## La6RhTi2 (Immm)
ML-r²SCAN results
max. plasma freq.: 1.96 eV